Estimated by a model fitted to DFT

{"formula": "MgPd(110)/Mo2N(101) interface", "xc": "ML-estimated r2SCAN+rVV10", "interface separation energy [J/m^2]": 3.26}
{"formula": "GdSb(100)/hexagonal GaN(10-10) interface", "xc": "ML-estimated r2SCAN+rVV10", "remark": "this method failed a lab check: work of separation", "interface separation energy [J/m^2]": 1.56}
{"formula": "Pd3S(110)/FeNi(001) interface", "xc": "ML-estimated r2SCAN+rVV10", "interface separation energy [J/m^2]": 3.75}
{"formula": "Na3P(10-10)/BaF2(111) interface", "xc": "ML-estimated r2SCAN+rVV10", "interface separation energy [J/m^2]": 0.31}
{"formula": "body-centered cubic W(100)/LiZnN(100) interface", "xc": "ML-estimated r2SCAN+rVV10", "remark": "this method failed a lab check: work of separation", "interface separation energy [J/m^2]": 3.03}
{"formula": "TiN(001) on top of α-silicon nitride-type Si3N4(10−10)", "xc": "ML-estimated r2SCAN+rVV10", "remark": "this method failed its lab check", "work of interfacial separation per unit area [J/m^2]": 1.67}
{"formula": "WS2(0001)/cubic ZnS(100) interface", "xc": "ML-estimated r2SCAN+rVV10", "interface separation energy [J/m^2]": 0.32}
{"formula": "P63/mmc Hf(0001) on F-43m InP(111)B", "xc": "ML-estimated r2SCAN+rVV10", "remark": "this method failed a lab check: work of separation", "interface separation energy [J/m^2]": 3.25}
{"formula": "ZrB2(10-11)/FeNi3(100) interface", "xc": "ML-estimated r2SCAN+rVV10", "interface separation energy [J/m^2]": 4.23}
{"formula": "RuAl(100)/ZrB2(10-11) interface", "xc": "ML-estimated r2SCAN+rVV10", "interface separation energy [J/m^2]": 5.59}
{"formula": "ZrTe3(001)/BaZrO3(100) interface", "xc": "ML-estimated r2SCAN+rVV10", "remark": "this method failed a lab check: work of separation", "interface separation energy [J/m^2]": 0.46}
{"formula": "NbAs2(001)/GaAs(110) interface", "xc": "ML-estimated r2SCAN+rVV10", "remark": "this method failed a lab check: work of separation", "interface separation energy [J/m^2]": 1.72}
{"formula": "Fe2O3(10-11)/Rb2PtCl6(100) interface", "xc": "ML-estimated r2SCAN+rVV10", "interface separation energy [J/m^2]": 0.29}
{"formula": "TiH2(112)/cubic LaAlO3(110) interface", "xc": "ML-estimated r2SCAN+rVV10", "remark": "this method failed a lab check: work of separation", "interface separation energy [J/m^2]": 1.95}
{"formula": "Pd(100)/LaPt2(111) interface", "xc": "ML-estimated r2SCAN+rVV10", "interface separation energy [J/m^2]": 3.95}
{"formula": "NaI(110)/Sr2B2O5(001) interface", "xc": "ML-estimated r2SCAN+rVV10", "interface separation energy [J/m^2]": 0.46}
{"formula": "TiSi2(010) (Fddd)/FeAs2(101) interface", "xc": "ML-estimated r2SCAN+rVV10", "remark": "this method failed a lab check: work of separation", "interface separation energy [J/m^2]": 2.58}
{"formula": "Pa-3 PdSb2(110) on P3121 BeF2(10-11)", "xc": "ML-estimated r2SCAN+rVV10", "remark": "this method failed a lab check: work of separation", "interface separation energy [J/m^2]": 0.51}
{"formula": "P4/nmm TaMoN(001) on Fm-3m HgPo(110)", "xc": "ML-estimated r2SCAN+rVV10", "interface separation energy [J/m^2]": 1.35}
{"formula": "V8N(100)/WSi2(001) interface", "xc": "ML-estimated r2SCAN+rVV10", "interface separation energy [J/m^2]": 4.91}
{"formula": "Ba2PdF6(100)/cubic CdS(100) interface", "xc": "ML-estimated r2SCAN+rVV10", "interface separation energy [J/m^2]": 0.7}
{"formula": "NbSi2(10-10)/Pt2Si(112) interface", "xc": "ML-estimated r2SCAN+rVV10", "interface separation energy [J/m^2]": 3.12}
{"formula": "SrWO4(112)/RbDyO2(10-14) interface", "xc": "ML-estimated r2SCAN+rVV10", "interface separation energy [J/m^2]": 0.84}
{"formula": "CoAl(110) on top of YVO4(110)", "xc": "ML-estimated r2SCAN+rVV10", "remark": "this method failed a lab check: a work of adhesion's change between two substrates", "work of interfacial separation per unit area [J/m^2]": 1.17}